Properties predicted by machine learning for known or invented materials (not simulated directly):

Q: What does ML-r2SCAN+rVV10 with HSE06 band edges give for hexagonal NbSe2(0001) deposited on cubic Ca3SnO(100) (remark: this method failed a lab check)?
A: The barrier height ΦBn is 0.7 eV.